compound  space group  method  elastic constant (C11) [GPa]
trigonal LuSn3Po12Bi8P  P3m1  ML-r²SCAN+rVV10  63
tetragonal Sr2CuO2(ZrO3)  I4/m  ML-r2SCAN  245